Approximate values: calculated results with some random noise added.

Within the approximate dielectric-dependent hybrid+SOC approximation, the barrier height for holes going from SrZr0.25Ti0.75O3 to LaAl0.25Ga0.75O3 for the SrTi0.75Zr0.25O3/LaGa0.75Al0.25O3 interface, pseudomorphic on SrZr0.25Ti0.75O3(001) takes the value about 0.0 eV.
In this work, the barrier height for holes going from β-AlIn0.25Ga0.75O3 to β-Al0.25Ga1.75O3 for the β-AlGa0.75In0.25O3/β-Ga1.75Al0.25O3 interface, pseudomorphic on β-Ga2O3(001) (remark: this method failed a lab check: barrier for holes) at the approximate dielectric-dependent hybrid+SOC level is about -0.07 eV.
Note that the approximate HSE06+SOC barrier height for holes going from ZnTe to Hg0.5Cd0.375Mg0.125S0.5625Te0.4375 for the ZnTe/Hg0.5Cd0.375Mg0.125S0.5625Te0.4375 interface, pseudomorphic on ZnTe(001) is 0.27 eV.
Based on approximate HSE06+SOC, the barrier height for holes going from InP0.8125Sb0.1875 to AlAs0.3125Sb0.6875 for the InSb0.1875P0.8125/AlSb0.6875As0.3125 interface, pseudomorphic on InP0.8125Sb0.1875(001) is estimated at about 0.08 eV.
Method: approximate HSE06+SOC; property: barrier height for holes going from In0.6875Ga0.3125P to InP; structure: the Ga0.3125In0.6875P/InP interface, pseudomorphic on InP(001); value: about 0.26 eV.
The approximate dielectric-dependent hybrid+SOC prediction for the barrier height for holes going from β-Al0.5Ga1.5O3 to β-AlIn0.5Ga0.5O3 of β-Al0.5Ga1.5O3/β-AlIn0.5Ga0.5O3 on β-Al0.25In0.25Ga1.5O3(010) (remark: this method failed a lab check: barrier for holes) is 0.3 eV.
When the Ge0.875Si0.125/Ge interface, pseudomorphic on Ge(001) is treated with approximate HSE06+SOC, the barrier height for holes going from Si0.125Ge0.875 to Ge is -0.1 eV.
Approximate HSE06+SOC | In0.3125Al0.3125Ga0.375As/InP on InP(110) | barrier height for holes going from In0.3125Al0.3125Ga0.375As to InP | about 0.6 eV
In approximate HSE06+SOC, the barrier height for holes going from AlP0.3125Sb0.6875 to InAs associated with the AlSb0.6875P0.3125/InAs interface, pseudomorphic on InAs(001) is about 0.2 eV.
As for the Cd0.3125Hg0.6875S/Cd0.4375Zn0.5625Se interface, pseudomorphic on Hg0.25Cd0.75S(001), the barrier height for holes going from Hg0.6875Cd0.3125S to Zn0.5625Cd0.4375Se with approximate HSE06+SOC comes out at 0.0 eV.
Note that the approximate HSE06+SOC barrier height for holes going from ZnSe0.375Te0.625 to CdS0.6875Se0.25Te0.0625 for the ZnTe0.625Se0.375/CdS0.6875Se0.25Te0.0625 interface, pseudomorphic on InP(001) is 0.87 eV.
Property: barrier height for holes going from AlAs to In0.125Ga0.875P0.75Sb0.25; system: the AlAs/In0.125Ga0.875P0.75Sb0.25 interface, pseudomorphic on GaAs(001); approximate HSE06+SOC value: about -0.6 eV.
Using approximate HSE06+SOC, we find that the barrier height for holes going from In0.5625Al0.1875Ga0.25As to In0.5625Ga0.4375As0.9375Sb0.0625 for In0.5625Al0.1875Ga0.25As/In0.5625Ga0.4375As0.9375Sb0.0625 on AlAs0.4375Sb0.5625(001) is about -0.09 eV.
When β-Al0.25Ga1.75O3/β-Al1.5In0.5O3 on β-Al0.25Ga1.75O3(010) (remark: this method failed a lab check: barrier for holes) is treated with approximate dielectric-dependent hybrid+SOC, the barrier height for holes going from β-Al0.25Ga1.75O3 to β-Al1.5In0.5O3 is about -0.1 eV.
Result for SrZr0.25Hf0.75O3/KTaO3 on SrZr0.25Hf0.75O3(001), approximate dielectric-dependent hybrid+SOC level, barrier height for holes going from SrZr0.25Hf0.75O3 to KTaO3: about -0.6 eV.
